ML estimates for possibly hypothetical materials (not calculations).

Calculations on LaNp₂Mn₃B₆Ir₆ (space group R3m) with ML-DFT (r2SCAN) yield a universal anisotropy index of 0.275.
With ML-HSE06 with spin–orbit coupling, we obtain for the junction between In₀.₂₅Ga₀.₇₅As₀.₅P₀.₅ and GaAs, strained to GaAs (001) a predicted first layer's gap of 1.53 eV.
With ML-DFT (r2SCAN), we obtain for Rh₂PtSc₃ (space group P-3m1) a hydrostatic bulk modulus of 151 GPa.
Calculations on NbPd₃(101)/Bi₂O₂Te(101), fit 3 with ML-r²SCAN+rVV10 with HSE06 band edges (remark: this method failed a lab check) yield a hole barrier of 0.85 eV.
Calculations on melt-quenched amorphous Al-Te-Se (25 at.% Te and 24 at.% Se, balance Al) with ML-r²SCAN+rVV10 (remark: a learned potential made the glass) yield a mean bond length of 2.464 Å.
Calculations on Li₂Ta₆V₆Ru₁₇ (space group I4/mmm) with ML-DFT (r2SCAN) yield an elastic constant (C33) of 400 GPa.
Calculations on Mg₄Cd₈Ca₄OTe₁₅ (space group P1) with ML-HSEsol yield a predicted band gap with spin-orbit coupling of 1.82 eV.
Calculations on Er₂Ta₃Si₂ (space group C2/m) with ML-DFT (r2SCAN) yield a mean sound speed of 2.73 km/s.
Calculations on Ca3NiAu (space group C2/m) with ML-DFT (r2SCAN) yield an interband ε2 (5 eV) of 3.35.
With ML-r²SCAN with HSE06 band edges, we obtain for Sn on Bi's site in Ba2LaBiO6 (space group C2/m) (in the growth that favours it most) (remark: further charges may be stable) a formation energy with Fermi level at valence band top (charge +1) of 0.45 eV.
Calculations on BeCN2 (space group I-42d) (at 300 K) with ML-DFT (r2SCAN) yield a frequency below which heat is carried (90%) of 318 cm-1.
Calculations on the (211) surface of Rb2LaReN4 (space group I-4) with ML-DFT (r2SCAN) yield a filled surface states above valence top of 0.385 eV.